Machine-learning estimates, not calculations

{"formula": "monoclinic HfO2", "sg": "P21/c", "case": "As_Hf-Nb_Hf complex", "xc": "ML-estimated HSE06", "reaction energy gain for As_Hf(-1) + Nb_Hf(+1) → As_Hf–Nb_Hf(0) [eV]": 0.42}